These calculated values have been blurred a little, so none is exact

compound  space group  case  functional  remark  result
monoclinic ZrO2  P21/c  Nb on Zr's site next to interstitial F  approximate HSE06 hybrid DFT  Nb_Zr–F_i can rearrange into a lower defect; the host may rearrange around F_i(0); F_i can rearrange into a lower defect  binding energy E_b (Nb_Zr⁺ + F_i⁰ → (Nb_Zr-F_i)⁺, positive means attraction) -0.17 eV
w-aluminum nitride  -  scandium-for-aluminum substitution complexed with a boron-for-aluminum substitution  approximate HSE06 hybrid DFT  -  binding energy E_b (B_Al⁰ + Sc_Al⁰ → (B_Al-Sc_Al)⁰, positive means attraction) 0.15 eV
HZO (HfZrO4)  #7  tantalum-for-hafnium substitution complexed with an aluminum-for-hafnium substitution, compositionally ordered alloy  approximate HSE06 hybrid DFT  -  binding energy E_b (Al_Hf⁻ + Ta_Hf⁺ → (Al_Hf-Ta_Hf)⁰, positive means attraction) 0.31 eV
m-hafnia  -  aluminum-for-hafnium substitution complexed with an aluminum-for-hafnium substitution  approximate HSE06 hybrid DFT  the host may rearrange around Al_Hf–Al_Hf(+2); a lower state of Al_Hf–Al_Hf(+2) may be missing; the host may rearrange around Al_Hf(+1)  binding energy E_b (Al_Hf⁺ + Al_Hf⁺ → (Al_Hf-Al_Hf)²⁺, positive means attraction) 2.03 eV
wurtzite gallium nitride  #186  indium-for-gallium substitution complexed with a beryllium-for-gallium substitution  approximate HSE06 hybrid DFT  -  binding energy E_b (Be_Ga⁻ + In_Ga⁰ → (Be_Ga-In_Ga)⁻, positive means attraction) 0.44 eV
zinc-blende SiGe  F-43m  interstitial F next to interstitial H, an ordered alloy  approximate HSE06 hybrid DFT  F_i can rearrange into a lower defect  binding energy E_b (neutral defects, positive means attraction) 2.56 eV
tetragonal rutile tin dioxide  -  hydrogen interstitial defect complexed with a gallium-for-tin substitution  approximate HSE06 hybrid DFT  -  binding energy E_b (Ga_Sn⁰ + H_i⁺ → (Ga_Sn-H_i)⁺, positive means attraction) 0.17 eV
wurtzite zinc oxide  -  vacant zinc site complexed with an indium-for-zinc substitution  approximate HSE06 hybrid DFT  -  binding energy E_b (In_Zn⁺ + Va_Zn²⁻ → (In_Zn-Va_Zn)⁻, positive means attraction) 1.29 eV
diamond cubic silicon  #227  tin at a substitutional site complexed with arsenic at a substitutional site  approximate HSE06 hybrid DFT  -  binding energy E_b (As_Si⁺ + Sn_Si⁰ → (As_Si-Sn_Si)⁺, positive means attraction) 0.33 eV
beta-Si3N4  P63/m  P on Si's site next to P on Si's site  approximate HSE06 hybrid DFT  some electrons of P_Si–P_Si(-4) may be the host's own; P_Si–P_Si(-4) may not be converged; some electrons of P_Si(-3) may be the host's own  binding energy E_b (P_Si³⁻ + P_Si⁻ → (P_Si-P_Si)⁴⁻, positive means attraction) -0.31 eV
β-gallium(III) oxide  -  zinc-for-gallium substitution complexed with a zinc-for-gallium substitution  approximate HSE06 hybrid DFT  -  binding energy E_b (Zn_Ga⁻ + Zn_Ga⁻ → (Zn_Ga-Zn_Ga)²⁻, positive means attraction) -0.18 eV
α-quartz silica  #154  magnesium-for-silicon substitution complexed with a carbon-for-silicon substitution  approximate HSE06 hybrid DFT  C_Si–Mg_Si can rearrange into a lower defect; some electrons of C_Si(-2) may be the host's own; the host may rearrange around C_Si(-2)  binding energy E_b (Fermi energy at the conduction band edge, positive means attraction) 0.56 eV
4H-SiC  P63mc  Ge on Si's site next to interstitial O  approximate HSE06 hybrid DFT  -  binding energy E_b (Fermi energy at the valence band edge, positive means attraction) -0.08 eV
bixbyite indium(III) oxide  -  hafnium-for-indium substitution complexed with a carbon-for-oxygen substitution  approximate HSE06 hybrid DFT  C_O–Hf_In(+2) has rearranged away from the named sites  binding energy E_b (C_O²⁺ + Hf_In⁺ + e⁻ → (C_O-Hf_In)²⁺, positive means attraction) -0.19 eV
magnesium oxide (MgO)  #225  fluorine-for-oxygen substitution complexed with an aluminum-for-magnesium substitution  approximate HSE06 hybrid DFT  -  binding energy E_b (neutral defects, positive means attraction) 0.65 eV
zinc-blende cadmium telluride  #216  hydrogen interstitial defect complexed with a vacant cadmium site  approximate HSE06 hybrid DFT  -  binding energy E_b (Fermi energy at the conduction band edge, positive means attraction) 0.98 eV
cubic BAs  F-43m  Si on As's site next to interstitial H  approximate HSE06 hybrid DFT  -  binding energy E_b (Si_As⁻ + H_i⁺ → (Si_As-H_i)⁰, positive means attraction) 1.56 eV
zinc-blende InP  F-43m  Si on In's site next to a vacancy of In  approximate HSE06 hybrid DFT  Si_In–v_In can rearrange into a lower defect; v_In can rearrange into a lower defect  binding energy E_b (Si_In⁺ + Va_In⁻ → (Si_In-Va_In)⁰, positive means attraction) 0.11 eV
zircon-type ZrSiO4  -  hydrogen interstitial defect complexed with a fluorine-for-oxygen substitution  approximate HSE06 hybrid DFT  -  binding energy E_b (F_O⁺ + H_i⁻ → (F_O-H_i)⁰, positive means attraction) 1 eV
A-type lanthana  -  zirconium-for-lanthanum substitution complexed with a silicon-for-lanthanum substitution  approximate HSE06 hybrid DFT  the host may rearrange around Si_La–Zr_La(-2)  binding energy E_b (Si_La⁻ + Zr_La⁻ → (Si_La-Zr_La)²⁻, positive means attraction) 0.56 eV
boron nitride (BN)  #216  hydrogen interstitial defect complexed with a vacant boron site  approximate HSE06 hybrid DFT  -  binding energy E_b (Va_B⁻ + H_i⁺ → (Va_B-H_i)⁰, positive means attraction) 5.47 eV
tungstenite (tungsten disulfide)  #194  vacant tungsten site complexed with a niobium-for-tungsten substitution  approximate HSE06 hybrid DFT  Nb_W–v_W(-3) may not be converged  binding energy E_b (Nb_W⁻ + Va_W²⁻ → (Nb_W-Va_W)³⁻, positive means attraction) -0.69 eV